Output of a DFT surrogate

amorphous Bi45Co34Ba21 oxide was studied in ML-r²SCAN+rVV10 (remark: a learned potential made the glass), where its formation energy equals -1.72 eV per atom.

melt-quenched amorphous 47.5Ga2O3-19.2In2O3-33.3WO3 (mol%) was studied in ML-r²SCAN+rVV10 (remark: a learned potential made the glass), where its formation energy equals -2.01 eV per atom.

melt-quenched amorphous Ge34In10Te29Se27 was studied in ML-r²SCAN+rVV10 (remark: a learned potential made the glass), where its formation energy equals -0.13 eV per atom.

melt-quenched amorphous As17Si10Te32Se41 was studied in ML-r²SCAN+rVV10 (remark: a learned potential made the glass), where its formation energy equals -0.07 eV per atom.

melt-quenched amorphous Si0.6P0.4O1.265N0.623 was studied in ML-r²SCAN+rVV10 (remark: a learned potential made the glass), where its formation energy equals -2.05 eV per atom.

Within ML-r²SCAN+rVV10, amorphous Al47Zr39Hf14 oxide (remark: a learned potential made the glass) is found to have a formation energy of -3.48 eV per atom.

amorphous Si60Al31B9 oxynitride with 75% N was studied in ML-r²SCAN+rVV10 (remark: a learned potential made the glass), where its formation energy equals -1.55 eV per atom.

melt-quenched amorphous Si14Se72Te14 was studied in ML-r²SCAN+rVV10 (remark: a learned potential made the glass), where its formation energy equals -0.11 eV per atom.

Within ML-r²SCAN+rVV10, melt-quenched amorphous 50In2O3-50B2O3 (mol%) (remark: a learned potential made the glass) is found to have a formation energy of -2.19 eV per atom.

Within ML-r²SCAN+rVV10, amorphous Ge93B7 oxide (remark: a learned potential made the glass) is found to have a formation energy of -1.76 eV per atom.

amorphous Zn52Sn26Ga22 oxide was studied in ML-r²SCAN+rVV10 (remark: a learned potential made the glass), where its formation energy equals -1.73 eV per atom.

Within ML-r²SCAN+rVV10, amorphous W48Hf41Mg11 oxide (remark: a learned potential made the glass) is found to have a formation energy of -2.83 eV per atom.